- perovskite CaSnO₃(010) deposited on monoclinic ZrSe₃(001): ML-r2SCAN+rVV10 (remark: this method failed a lab check) work of separation (WoS) 0.45 J m-2
- orthorhombic CsCuO(100) deposited on cubic RuAl(110): ML-r2SCAN+rVV10 (remark: this method failed a lab check) work of separation (WoS) 1.21 J m-2
- tetragonal W₂B(001) deposited on L12 HfIr₃(100), lattice match 2: ML-r2SCAN+rVV10 (remark: this method failed a lab check) work of separation (WoS) 6.96 J m-2
- fcc Pd(111) deposited on palmierite-type Ba₃P₂O₈(0001): ML-r2SCAN+rVV10 (remark: this method failed a lab check) work of separation (WoS) 0.63 J m-2
- triclinic In₄Sn₃O₁₂(001) deposited on cubic Si(110): ML-r2SCAN+rVV10 (remark: this method failed a lab check) work of separation (WoS) 2.63 J m-2
- monoclinic Ir₄Si₅(100) deposited on cubic BaF₂(111): ML-r2SCAN+rVV10 (remark: this method failed a lab check) work of separation (WoS) 0.89 J m-2
- monoclinic ZrTe₃(001) deposited on perovskite Ti₃AlC(100): ML-r2SCAN+rVV10 (remark: this method failed a lab check) work of separation (WoS) 1.59 J m-2
- cubic Ca(100) deposited on cubic ZnS(100): ML-r2SCAN+rVV10 (remark: this method failed a lab check) work of separation (WoS) 2.71 J m-2